# Output of a DFT surrogate for known or invented materials

Ag3Sb–Ge(111) interface; ML-r²SCAN with HSE06 band edges (remark: this method failed a lab check); φBn 0.64 eV
NiAs–Cd2SeTe(001) interface; ML-r²SCAN with HSE06 band edges (remark: this method failed a lab check); φBn 0.18 eV
LaRh2–Si(110) interface; ML-r²SCAN with HSE06 band edges (remark: this method failed a lab check); φBn 0.58 eV
ScSe on GaN(000-1); ML-r²SCAN with HSE06 band edges (remark: this method failed a lab check); φBn 0.22 eV
ZrCo2–SiGe(100) interface; ML-r²SCAN with HSE06 band edges (remark: this method failed a lab check); φBn 0.49 eV
Nb3Au2 on AlN(000-1); ML-r²SCAN with HSE06 band edges (remark: this method failed a lab check); φBn 2.29 eV
Sc3CoC4–3C-SiC(100) interface; ML-r²SCAN with HSE06 band edges (remark: this method failed a lab check); φBn 0.27 eV
ZrB2 on InAlP2(001); ML-r²SCAN with HSE06 band edges (remark: this method failed a lab check); φBn 1.00 eV
Hf2Ga–O-terminated diamond(110) interface; ML-r²SCAN with HSE06 band edges (remark: this method failed a lab check); φBn 3.04 eV
Pd3B on GaN(000-1); ML-r²SCAN with HSE06 band edges (remark: this method failed a lab check); φBn 0.77 eV
ZrAl3–AlN(0001) interface; ML-r²SCAN with HSE06 band edges (remark: this method failed a lab check); φBn 2.57 eV
ZrMo2–AlN(10-10) interface; ML-r²SCAN with HSE06 band edges (remark: this method failed a lab check); φBn 2.57 eV